# A fitted model's guesses for real and hypothetical materials

ML-r2SCAN gives Mg4B6O12Se (I-43m) a bulk modulus of 169 GPa.
ML-r2SCAN+rVV10 gives SrNi2As2 (No. 166) a shear modulus of 34.6 GPa.